A fitted model's guesses (not simulated directly):

[ML-r²SCAN] tetragonal Mn2NiRh5H2 (P4/mbm): cohesive energy = 4.51 eV/atom
[ML-r²SCAN] tetragonal Y3AuIn2 (P4/mmm): cohesive energy = 4.15 eV/atom
[ML-r²SCAN] MgGa2Fe2Rh (P31m): cohesive energy = 3.90 eV/atom
[ML-r2SCAN+rVV10] orthorhombic Na2MgCl4 (Pbam): cohesive energy = 3.46 eV/atom
[ML-r²SCAN] orthorhombic ScZr5Cu6 (Immm): cohesive energy = 4.78 eV/atom
[ML-r²SCAN] orthorhombic Ca2CuSn6 (Amm2): cohesive energy = 3.35 eV/atom
[ML-r2SCAN+rVV10] BiAuSb (P63/mmc): cohesive energy = 3.02 eV/atom
[ML-r2SCAN+rVV10] monoclinic Ba4Si7H18CS6 (Cm): cohesive energy = 3.72 eV/atom
[ML-r²SCAN] rhombohedral GaCo4Ni14W (R3m): cohesive energy = 4.78 eV/atom
[ML-r²SCAN] tetragonal RhRu3Zn4 (I4/mmm): cohesive energy = 3.89 eV/atom
[ML-r²SCAN] orthorhombic Sc5ZrCo6 (Cmmm): cohesive energy = 4.81 eV/atom
[ML-r²SCAN] orthorhombic Ta3Au4Ga4 (Immm): cohesive energy = 4.52 eV/atom
[ML-r2SCAN+rVV10] orthorhombic K3RbNa2BiSb (Cmcm): cohesive energy = 1.98 eV/atom
[ML-r²SCAN] tetragonal Au2HfSe5 (I4_1/amd): cohesive energy = 3.74 eV/atom
[ML-r²SCAN] LuMn24Co5GePd2 (Pmma): cohesive energy = 3.64 eV/atom
[ML-r²SCAN] tetragonal Zn3Si2P2Se4 (I-42d): cohesive energy = 3.37 eV/atom